Surrogate-model predictions

Calculations on the first-neighbour pair formed by Zn on the Si sublattice and Al substituting for Si in β-Si3N4 with estimated HSE06 yield a defect-pair binding energy for Al_Si(0) + Zn_Si(0) → Al_Si–Zn_Si(0) of 0.38 eV.